ML-r2SCAN+rVV10 gives Ni₅AlTe₂ [I4/mmm] a heat of formation of -0.33 eV per atom.

ML-DFT-r2SCAN predicts that SrRhPd4 [Pmma] has a shear modulus of 44.0 GPa.

ML-r2SCAN with HSE06's shift predicts that amorphous Sr55Nb23Co22 oxide (remark: a learned potential made the glass; this method failed a lab check) has a predicted Tauc gap of 4.36 eV.

ML-r2SCAN+rVV10 gives La4N2TeSe2 [C2/m] an effective hole mass of 0.78 m₀.

ML-DFT-HSE06 gives Nb8V5C3S4N4 [R-3m] a predicted bandgap of 0.00 eV.

ML-DFT-r2SCAN predicts that ZrNb₂CdN [Cmcm] has a room-temperature resistivity of 38.7 μΩ cm.

ML-DFT-HSE06 gives Y₃NbBi [Pmmn] a predicted bandgap of 0.00 eV.

ML-HSE06 + SOC predicts that the In₀.₁₂₅Al₀.₈₇₅N/In₀.₁₈₇₅Ga₀.₈₁₂₅N heterojunction, strained to ZnO (101̄0) (remark: this method failed a lab check) has a valence-band offset (In₀.₁₂₅Al₀.₈₇₅N minus In₀.₁₈₇₅Ga₀.₈₁₂₅N) of -0.55 eV.

ML-DFT-r2SCAN predicts that Li₂LaMgO₇ [P6̄2c] has a heat of formation of -1.87 eV per atom.

ML-DFT-r2SCAN predicts that AuSc₅In₆ [Immm] has a bulk modulus B of 76 GPa.

ML-DFT-HSE06 predicts that RaLiCo₂F₁₀ [P1] has a predicted bandgap of 3.14 eV.

ML-DFT-r2SCAN gives Li₄₈Te₁₆SeS₇ [Cmcm] a mean κ_lat at 300 K with no phonon–isotope scattering (r2SCAN phonon BTE) of 1.64 W/(m K).

an ML model of a dielectric-dependent hybrid + SOC predicts that the SrSnO₃/BiYO₃ heterojunction, strained to LaScO₃ (001) (remark: this method failed a lab check) has a conduction-band offset (BiYO₃ minus SrSnO₃) of 1.15 eV.

ML-DFT-HSE06 predicts that C₁₈H₃₂CuN₂O₁₆ [P1̄] has a predicted bandgap of 3.84 eV.

ML-r2SCAN+rVV10 predicts that Zn (0001)/BaWO₄ (101) (remark: this method failed a lab check) has a work of interfacial separation per unit area of 0.46 J/m².

ML-DFT-r2SCAN predicts that the (0001) surface of Bi2S3 [R-3c] has an ionisation energy of 6.02 eV.

ML-r2SCAN+U and HSE06 gives Ca₃Ni₂O₆ [R3̄c] a high-frequency dielectric constant ε∞ of 4.72.

ML-DFT-r2SCAN gives a neutral vacant zinc site in CZGS [I4̄2m] (under zinc-rich conditions) an E_f of 2.03 eV.

ML-r2SCAN+rVV10 predicts that Si₀.₆₆Al₀.₂₂B₀.₁₂O₁.₆₇N₀.₁₀₇ glass (remark: a learned potential made the glass) has a per-atom formation energy of -2.80 eV per atom.

ML-r2SCAN+rVV10 gives a (101̄1)-oriented ScGaS₃ surface [P6₁] a specific surface energy of 0.67 J/m².

ML-r2SCAN+rVV10 predicts that the Hf₂PTe₂ bilayer (remark: this method failed a lab check) has a separation work of 0.355 J/m².

ML-G0W0 with spin-orbit coupling predicts that Ca₇ZnGa₁₄Sn₈As₃₀ [C2] has a predicted bandgap of 1.01 eV.

ML-r2SCAN on a learned potential's paths predicts that gallium vacancy diffusion in GaAlO₃ [Pnma] (ion charge: 3, path: the easiest) has a barrier height for migration of 1.85 eV.

ML-DFT-r2SCAN predicts that a neutral O vacancy in CaNi7O12 [Im-3] (O-rich) has an E_f of 1.71 eV.

ML-DFT-r2SCAN gives Ca₃NiSi₆Pt₂ [R3̄m] a heat of formation of -0.73 eV per atom.

ML-r2SCAN+rVV10, from the Fermi surface gives Tl₅Mg₂Te₅ [C2/m] a directionally averaged Drude plasma energy of 1.84 eV.

ML-DFT-HSE06 predicts that CsCrTe₂ [P3̄m1] has a predicted bandgap of 0.85 eV.

ML-HSE06 + SOC predicts that the In₀.₇₅Ga₀.₂₅As/CdSe heterojunction, strained to GaSb (001) (remark: this method failed a lab check) has a conduction-band offset (CdSe minus In₀.₇₅Ga₀.₂₅As) of 0.30 eV.

ML-r2SCAN+rVV10 with HSE06 band edges predicts that SrTa₂O₆ (001) with a Ba₃SiO₅ (112) overlayer has a valence-band offset (Ba₃SiO₅ minus SrTa₂O₆) of 2.10 eV.

ML-r2SCAN with HSE06 band edges predicts that the interface between NbB and AlGaSb₂ (110) (remark: this method failed a lab check) has a barrier height ΦBn of 0.39 eV.

ML-DFT-r2SCAN gives AlBAs₂O₈ [I4̄] a heat of formation of -1.92 eV per atom.

ML-r2SCAN+rVV10 predicts that monolayer HfSe2 on Tl(0001) has a work of adhesion W_adh for rigid separation of 0.55 J/m².